Machine-learning estimates, not calculations

[ML-estimated r2SCAN+rVV10] Cmcm CrB(010) on Pm-3m PrCd(110): work of separation = 3.2 J/m^2
[ML-estimated r2SCAN+rVV10] orthorhombic K2Se3(110) grown on trigonal Ag2BaS2(0001): work of separation = 0.45 J/m^2
[ML-estimated r2SCAN+rVV10] orthorhombic YAlO3(110) grown on cubic Si(111): work of separation = 1.55 J/m^2
[ML-estimated r2SCAN+rVV10] cubic Nb3Sn(110) grown on orthorhombic MgTe2O5(001) (remark: this method failed a lab check: work of separation): work of separation = 4.78 J/m^2
[ML-estimated r2SCAN+rVV10] cubic ScAl3(110) grown on tetragonal Pd4Se(100): work of separation = 4.42 J/m^2
[ML-estimated r2SCAN+rVV10] P63/mmc PdTe(10-10) on P63/mmc LiO(10-10) (remark: this method failed a lab check: work of separation): work of separation = 0.3 J/m^2
[ML-estimated r2SCAN+rVV10] Fm-3m Rb2Se(110) on P-4m2 CdZnTe2(100) [zincblende (110)]: work of separation = 0.51 J/m^2
[ML-estimated r2SCAN+rVV10] cubic Laves phase YRh2(100) grown on hexagonal Ta5N6(10-10): work of separation = 4.1 J/m^2
[ML-estimated r2SCAN+rVV10] Zr(0001) bonded to Si-terminated W5Si3(110) (remark: this method has passed no lab check, and failed one on pairs that react): work of separation = 3.7 J/m^2
[ML-estimated r2SCAN+rVV10] Pm-3m YbPd(110) on I4/mmm ZrAl3(001): work of separation = 2.74 J/m^2
[ML-estimated r2SCAN+rVV10] tetragonal FePt(001) grown on cubic LaPt2(111): work of separation = 3.47 J/m^2
[ML-estimated r2SCAN+rVV10] rhombohedral Bi4Te3(10-14) grown on trigonal Se(10-10): work of separation = 0.34 J/m^2
[ML-estimated r2SCAN+rVV10] inverse perovskite Ti3AlN(100) grown on cubic Fe(100): work of separation = 5.44 J/m^2
[ML-estimated r2SCAN+rVV10] I4/m Ti5Se4(100) on Fm-3m Na2O(111) (remark: this method failed a lab check: work of separation): work of separation = 0.23 J/m^2
[ML-estimated r2SCAN+rVV10] rhombohedral RbLuSe2(0001) grown on cubic InP(111)A: work of separation = 0.32 J/m^2
[ML-estimated r2SCAN+rVV10] tetragonal V3B2(201) grown on hexagonal Sc5Si3(10-10): work of separation = 4.17 J/m^2